{"formula": "amorphous Si/Hf-doped La2O3 (11 cation % Si and 10 cation % Hf)", "xc": "ML-r2SCAN", "remark": "a learned potential made the glass", "static dielectric constant": 24}
{"formula": "Na3NpV2S6", "sg": "C2/m", "case": "Na vacancy", "xc": "ML-r2SCAN with HSE06 band edges", "remark": "further charges may be stable", "transition level above valence band (0/-1) [eV]": 0.3}